| compound | symmetry | case | method | remark | result |
|---|---|---|---|---|---|
| a-ZnTeGaOx (Zn:Te:Ga = 71:21:8) | - | - | ML-r2SCAN+rVV10 | a learned potential made the glass | modulus of elasticity in tension 74 GPa |
| RbSn2(PO4)3 | R-3 | - | ML-r2SCAN meta-GGA | without LO-TO splitting | highest Γ-point phonon frequency 1220 1/cm |
| MgMnO6SiZn | Cmce | - | ML-r2SCAN+U | - | me* 2.8 mₑ |
| Cl15CrCs3Mn4 | C2221 | - | ML-r2SCAN+U+rVV10 | - | formation energy -1.77 eV atom⁻¹ |
| film of crystalline AlSc on a-Al2O3, with 4.5 O/nm² at the interface | - | - | ML-r2SCAN meta-GGA | a learned potential made the glass | work of adhesion Wad for rigid separation 2.81 J/m^2 |
| cubic gallium antimonide (110) deposited on rhombohedral iridium trifluoride (10-11) | - | - | ML-r2SCAN+rVV10 | this method failed a lab check | work of separation per unit area 2.02 J/m^2 |
| Ba2ZnP2 | Cmc21 | La on Ba's site, in the growth that favours it most | ML-r2SCAN+rVV10 with HSE06 band edges | further charges may be stable | ΔHf (EF = E_VBM + Eg/2) 0.03 eV |
| HgF (mercurous fluoride) | I4/mmm | - | ML-HSE06 hybrid DFT | - | estimated band-gap energy 2.58 eV |
| Cs2CdAsBrCl6 | Pc | - | ML-r2SCAN+rVV10 | - | me* 0.77 mₑ |
| CSn2Zr2 | P-3m1 | - | ML-DFT (PBEsol) | - | estimated band-gap energy 0.00 eV |
| Ga8Mn9S20 | P3m1 | - | ML-r2SCAN meta-GGA | - | incompressibility 35.4 GPa |
| tetragonal zirconia (100) deposited on cubic TbNiSb (110) | - | - | ML-r2SCAN+rVV10 | this method failed a lab check | work of separation per unit area 1.69 J/m^2 |